Estimated by a model fitted to DFT

crystal; functional; remark; work of separation [J/m²]
Fm-3m Co(100) on P-3m1 Ta2C(01-11); estimated r2SCAN+rVV10; -; 4.4
Pm-3m PrB6(111) on Cmcm CrB(010); estimated r2SCAN+rVV10; -; 3.41
PtSn₂(110) with a Cr(100) overlayer; estimated r2SCAN+rVV10; -; 2.43
NaMgF₃(001) with a SrMnO₃(110) overlayer; estimated r2SCAN+rVV10; -; 1.67
ZrPtGe(100) with a Zr₃Te(110) overlayer; estimated r2SCAN+rVV10; -; 4.05
Fm-3m Pd(110) on Pnma Pd3B(001); estimated r2SCAN+rVV10; -; 3.15
SrSn₂As₂(0001) with a Na(110) overlayer; estimated r2SCAN+rVV10; -; 0.59
Im-3m Li(110) on P4/nmm BiOBr(001); estimated r2SCAN+rVV10; this method failed a lab check: work of separation; 0.78
cubic La(111) with a Ta₃B₂(100) overlayer; estimated r2SCAN+rVV10; -; 3.18
P4/mmm TiAl(001) on I41/a SrWO4(001); estimated r2SCAN+rVV10; this method failed a lab check: work of separation; 1.94
I4/mcm Fe2B(101) on I4/mmm Sr4P2O(110); estimated r2SCAN+rVV10; this method failed a lab check: work of separation; 1.08
Cr₃Si(100) with a TiAl(110) overlayer; estimated r2SCAN+rVV10; -; 3.77